Estimated by a model fitted to DFT

ML-HSE06 run on 4H-SiC in P63mc, substitutional Zn on the Si site with one C atom in an interstitial position as its nearest neighbour finished: binding energy (positive if they attract) (between neutral defects) = 4.09 eV
ML-HSE06 run on Si-I, nearest-neighbour pair of Sb on the Si sublattice and H occupying one Si site finished: neutral complex dissociation energy = 2.02 eV
estimated HSE06 run on InGaZnO4 in P2/m, substitutional Y on the Ga site in the first coordination shell of the Fe-on-In substitution, an ordered alloy finished: energy released by the reaction Fe_In(+1) + Y_Ga(+1) → Fe_In–Y_Ga(+2) = 0.18 eV
estimated HSE06 run on tetragonal rutile SnO2, Hf substituting for Sn paired with a Mg atom occupying a Sn site finished: binding energy (positive if they attract) (between neutral defects) = 0.53 eV
ML-estimated HSE06 run on wurtzite GaN, substitutional S on the N sublattice paired with a Cr_i interstitial finished: energy gain upon S_N(+1) + Cr_i(+1) → S_N–Cr_i(+2) = -0.64 eV
surrogate HSE06 run on diamond (C), Ag_C-Br_C complex finished: association energy for Ag_C(-1) + Br_C(+1) → Ag_C–Br_C(0) = 5.39 eV
ML-estimated HSE06 run on zinc-blende ZnS, N_S-Ta_Zn complex finished: complex binding energy for total charge 0 = 0.93 eV
ML-predicted HSE06 run on zinc-blende SiGe, O on Ge's site next to Zr on Si's site, an ordered alloy finished: charge-conserving binding energy for O_Ge(+1) + Zr_Si(0) → O_Ge–Zr_Si(+1) = 1.26 eV
ML-predicted HSE06 run on zinc-blende GaP in F-43m, one In atom in place of a host Ga atom adjacent to Ti at a site normally held by Ga finished: binding energy (positive if they attract) (In_Ga(0) + Ti_Ga(0) → In_Ga–Ti_Ga(0)) = 0.06 eV
ML-HSE06 run on bulk hexagonal BN, Lu on B's site next to interstitial Be finished: fixed-charge binding energy for Lu_B(-1) + Be_i(0) → Lu_B–Be_i(-1) = 1.51 eV
estimated HSE06 run on α-Al2O3, Fe_Al substitutional defect paired with the O interstitial at nearest-neighbour distance finished: binding energy (positive if they attract) (between neutral defects) = 0.47 eV
ML-predicted HSE06 run on 2H-MoS2 in P63/mmc, nearest-neighbor pair of substitutional La on the Mo sublattice and F substituting for S finished: neutral-state association energy = 1.93 eV
ML-estimated HSE06 run on HfZrO4 in Pc, O on Zr's site next to Si on Zr's site, an ordered alloy finished: binding energy (positive if they attract) (O_Zr(-4) + Si_Zr(-1) → O_Zr–Si_Zr(-5)) = 0.72 eV
ML-estimated HSE06 run on hexagonal La2O3, O_i interstitial beside Nb substituting for La finished: pair binding energy (Nb_La(+2) + O_i(0) → Nb_La–O_i(+2)) = 0.23 eV
estimated HSE06 run on monoclinic ZrO2, nearest-neighbor pair of an extra, interstitial Mn atom and La on the Zr site finished: pair binding energy at total charge -1 = 0.25 eV
ML-predicted HSE06 run on β-Ga2O3, Al_Ga-Be_i complex finished: binding energy at E_F = mid-gap = 0.02 eV
ML-HSE06 run on α-quartz SiO2, Al on Si's site next to Nb on Si's site finished: binding energy (positive if they attract) (between neutral defects) = 4.39 eV
surrogate HSE06 run on bixbyite In2O3, Ba_In-Ga_O complex finished: binding energy (positive if they attract) (Ba_In(-1) + Ga_O(+1) → Ba_In–Ga_O(0)) = 1.12 eV
ML-predicted HSE06 run on baddeleyite-type HfO2, Co_i interstitial next to an extra, interstitial copper atom finished: fixed-charge binding energy (q = +3) = -0.13 eV
ML-predicted HSE06 run on cubic InP in F-43m, one Ga atom in place of a host P atom and B occupying one In site side by side finished: binding energy for all-neutral constituents = 0.68 eV
ML-predicted HSE06 run on CuAu-I ordered InGaAs2, single Li atom replacing In adjacent to substitutional N on the As site, an ordered alloy finished: binding energy for Li_In(-2) + N_As(0) → Li_In–N_As(-2) = 0.33 eV
surrogate HSE06 run on rhombohedral LaAlO3, F on the O sublattice as a nearest neighbour of the Nb-on-La substitution finished: binding energy for F_O(+1) + Nb_La(+2) → F_O–Nb_La(+3) = -0.03 eV
ML-predicted HSE06 run on zinc-blende AlAs in F-43m, Lu on Al's site next to interstitial vanadium (V, which isn't a vacancy) finished: E_bind for Lu_Al^× + vanadium_i^• → (Lu_Al-vanadium_i)^• (positive = bound) = 0.29 eV
ML-HSE06 run on wurtzite AlN in P63mc, Ag on Al's site next to interstitial Cr finished: binding energy of the pair in charge state +2 = 1.98 eV
surrogate HSE06 run on rutile (TiO2), nearest-neighbor pair of interstitial C and substitutional Zn on the Ti sublattice finished: binding energy (positive if they attract) (Zn_Ti(-2) + C_i(0) → Zn_Ti–C_i(-2)) = 0.43 eV
ML-HSE06 run on antiferrodistortive SrTiO3, 1NN complex of substitutional Na on the Ti site with interstitial Ni finished: binding energy (positive if they attract) (Na_Ti(-3) + Ni_i(+2) → Na_Ti–Ni_i(-1)) = 0.57 eV
ML-HSE06 run on rock-salt MgO, Mg interstitial adjacent to the S-on-O substitution finished: binding energy (positive if they attract) (S_O(0) + Mg_i(+2) → S_O–Mg_i(+2)) = 0.29 eV
ML-HSE06 run on zircon-type HfSiO4, Te at a site normally held by O as a nearest neighbour of P occupying one O site finished: association energy for P_O(+3) + Te_O(0) → P_O–Te_O(+3) = 2.35 eV
ML-estimated HSE06 run on alpha-SnO, Cl occupying one O site paired with Mg occupying one Sn site at nearest-neighbour distance finished: binding energy (positive if they attract) (Cl_O(+1) + Mg_Sn(0) → Cl_O–Mg_Sn(+1)) = 0.21 eV
surrogate HSE06 run on wurtzite BeO in P63mc, complex of Sc in place of one Be atom and Te in place of one O atom finished: binding energy for all-neutral constituents = 1.31 eV
ML-predicted HSE06 run on zircon, ZrSiO4, Mo_Zr-Mn_i complex finished: association energy for Mo_Zr(-1) + Mn_i(0) → Mo_Zr–Mn_i(-1) = 1.27 eV
ML-HSE06 run on cuprite Cu2O, nearest-neighbour configuration of H at an interstitial site and Y substituting for Cu finished: energy released by the reaction Y_Cu(+1) + H_i(0) → Y_Cu–H_i(+1) = 1.2 eV